Q: What does ML-r²SCAN+rVV10 give for Mo2WS9 (P-43m)?
A: The estimated energy gap is 1.2 eV.

Q: What does ML-r2SCAN give for orthorhombic FrNaBeH4 (#63)?
A: The conduction-band effective mass is 0.6 m₀.

Task: estimate the ML-r2SCAN result for H-terminated diamond(110) contacted by Rh3Se8.
Answer: interfacial energy σ 0.0 J/m²

Task: estimate the ML-r²SCAN+U result for monoclinic Cs5Co4Cl3F16 (#12).
Answer: shear modulus 10 GPa

Task: estimate the ML-r²SCAN+rVV10 with HSE06 band edges result for a vacancy on the phosphorus sublattice in trigonal YMgCuP2 (#156) (remark: further charges may be stable).
Answer: (0/−1) level relative to the valence band maximum 0.9 eV

Task: estimate the ML-r2SCAN result for tetragonal Sr2La2HfAl4Zn4 (#139).
Answer: B_0 52 GPa

Task: estimate the ML-r²SCAN+rVV10 result for amorphous As16Se7Ta77 (remark: a learned potential made the glass).
Answer: modulus of elasticity 145 GPa

Q: What does an ML model of a learned potential give for amorphous Ga7Ge14Te79?
A: The volumetric mass density is 5.4 g/cc.